These calculated values have been blurred a little, so none is exact

monoclinic hafnium oxide (P21/c, #14), Nb-for-Hf substitution paired with an interstitial F atom / approximate DFT-HSE06 (remark: Nb_Hf–F_i can rearrange into a lower defect) / (0/-) level relative to the valence band maximum: 4.01 eV